{"compound": "monoclinic AlGa₃Rh₁₁W", "space_group": "P2/m, #10", "method": "ML-r²SCAN", "magnetic moment [Bohr magnetons per atom]": 0.00}
{"compound": "orthorhombic Zn₂SiTe₄", "space_group": "Pnma, #62", "method": "ML-HSE06", "optical refractive index": 2.8}